1. 1L GaTe/Ru(10-10): ML-r²SCAN+rVV10 with HSE06 band edges (remark: this method failed a lab check) electron barrier 0.83 eV
2. Si2Pb5S3O12F18 (P-1): ML-r²SCAN+rVV10 (remark: without LO-TO splitting) top optical phonon 1259 cm⁻¹
3. barium gallium nitride BaGaN (Cm), (010) slab: ML-PBEsol work function 2.53 eV
4. a-Te60Se40: ML-r²SCAN with HSE06's shift (remark: a learned potential made the glass; this method failed a lab check) estimated Tauc gap 0.63 eV
5. AsSbSe3 (Pnma), paired As-on-Sb and Sb-on-As antisites, charge: 0: ML-r²SCAN+rVV10 energy to exchange two nearby atoms 0.11 eV
6. Na(110) on ZrO2(110) (polar orthorhombic hafnia structure): ML-r²SCAN+rVV10 (remark: this method failed a lab check) work of separation 0.97 J/m²
7. Ac(100)/ZnIn2Se4(100) interface: ML-r²SCAN+rVV10 with HSE06 band edges (remark: this method failed a lab check) electron barrier 0.09 eV
8. K0.5Ag0.5Nb0.5Sb0.5O3/Pb0.5Sr0.5ZrO3 interface, (001) orientation, at the in-plane lattice constant of BaZr0.5Sn0.5O3: an ML model of a dielectric-dependent hybrid with spin–orbit coupling (remark: this method failed a lab check) hole barrier from the first layer into the second -0.65 eV
9. P63/mmc V2AlC(0001) on P-3m1 MgCl2(0001): ML-r²SCAN+rVV10 (remark: this method failed a lab check) work of separation 0.30 J/m²
10. Pd-Au-Bi compound PdAuBi (P63/mmc), (0001) slab: ML-r²SCAN+rVV10 work function 4.52 eV
11. amorphous As27Ge7Sb12Te54: ML-r²SCAN+rVV10 (remark: a learned potential made the glass) formation energy 0.08 eV/atom
12. I4/mmm Ca4P2O(001) on P63/mmc WSe2(0001), fit 2: ML-r²SCAN+rVV10 with HSE06 band edges valence offset (film less substrate) 0.61 eV
13. InP/Al0.75Ga0.25As0.0625Sb0.9375 interface, (110) orientation, at the in-plane lattice constant of InP: ML-HSE06 with spin–orbit coupling (remark: this method failed a lab check) hole barrier from the first layer into the second -1.00 eV
14. Ca2GaO6Sb (P21/c), O self-interstitial (O_i), at the defect's most favorable μ limit: ML-r²SCAN with HSE06 band edges (remark: further charges may be stable) formation energy with Fermi level in mid gap 3.45 eV
15. ordered BiMg1.5Cd0.5 (P63/mmc), (11-20) slab: ML-r²SCAN+rVV10 work function 3.88 eV
16. a-Sc2O3–ZrO2 (57.5 mol% Sc2O3, 42.5 mol% ZrO2): ML-r2SCAN (remark: a learned potential made the glass) static dielectric constant 21.8
17. NaF(100)/AgGaSe2(101): ML-r²SCAN+rVV10 with HSE06 band edges valence offset (film less substrate) -3.55 eV
18. cesium hafnium selenide Cs2HfSe3 (Cmcm): ML-r²SCAN+rVV10 mean lattice thermal conductivity with one isotope of each element at 300 K by the Boltzmann equation in r2SCAN 0.56 W/(m K)
19. amorphous SiO2/HfO2 with an oxide layer of 75% Li and 25% Pm: ML-r2SCAN (remark: a learned potential made the glass; this method failed a lab check; the HfO2 is largely crystalline) threshold shift -0.789 V
20. a-HfO2–TeO2–BaO (54 mol% HfO2, 39 mol% TeO2, 7 mol% BaO): ML-r²SCAN with HSE06's shift (remark: a learned potential made the glass; this method failed a lab check) estimated Tauc gap 3.98 eV
21. N8ORa8V2 (P-1), (011) slab: ML-r²SCAN+rVV10 ionization potential 1.78 eV
22. CdH2S (C2/m): ML-HSE06 estimated band gap 2.83 eV
23. NASICON-type sodium zirconium arsenate, at T = 300 K: ML-r2SCAN isotopically pure lattice thermal conductivity 1.43 W/(m K)
24. Cs2H2Po (C2/c): ML-r²SCAN+rVV10 mean lattice thermal conductivity with one isotope of each element at 300 K by the Boltzmann equation in r2SCAN 0.68 W/(m K)